{"formula": "Co host with Rh solute at T = 750 K", "xc": "ML-r2SCAN", "free energy of segregation to grain boundaries [eV]": -0.2}